Surrogate-model predictions

| Compound | Symmetry | Case | Functional | Remark | Result |
|---|---|---|---|---|---|
| rutile GeO2 | P42/mnm | Li_Ge-S_O complex | estimated HSE06 | shallow levels aren't counted | +2/+1 level relative to the VBM 1.46 eV |
| zinc-blende SiGe | - | nearest-neighbor pair of an extra, interstitial sodium atom and selenium on the germanium site, an ordered alloy | ML-HSE06 | shallow levels aren't counted | transition level below conduction band (+2/+1) 0.9 eV |